Values estimated by a neural network for possibly hypothetical materials (not first-principles results).

ML-HSE06 run on CuAuTeS3 in P21/m, #11, (10-1) surface, from the bulk band edges finished: valence band maximum below the vacuum level = 5.61 eV
ML-HSE06 run on ordered GeSe0.25S0.75 in P-1, #2, Va(Ge) (remark: further charges may be stable) finished: (0/-1) level relative to the valence band maximum = 0.07 eV
ML-r²SCAN run on Ta3VC2As2 in P3m1, #156, Va(V) (q = 0), V-rich finished: formation enthalpy = 2.22 eV
ML-r2SCAN+rVV10 run on P63/mmc AgCoO2(10-10) on P3121 BeF2(10-11) (remark: this method failed a lab check) finished: work of separation = 0.66 J m-2
ML-r²SCAN run on FeNbO4 in P2/c, #13, Fe/Nb site exchange, charge: 0 finished: ΔE for site exchange of a nearby atom pair = 0.92 eV
ML-r²SCAN run on Sr12ZrSb3As3O5 in P-1, #2, (-112) surface, from the bulk band edges finished: valence band maximum below the vacuum level = 2.95 eV
ML-r²SCAN run on Cs2Na4Li2Ta2MnSe10 in P-1, #2 finished: heat of formation = -1.23 eV per atom
ML-r2SCAN with HSE06 band edges run on ZnBeS2 in Pna21, #33, Va(S), under the most favorable growth conditions for the defect (remark: further charges may be stable) finished: defect formation enthalpy with the Fermi energy at midgap = 2.33 eV